Surrogate-model predictions

Li_Ge with a neighbouring V_Ge, q = -1 in Ge (diamond-cubic) was studied in estimated HSE06, where its diffusion barrier equals 1.24 eV.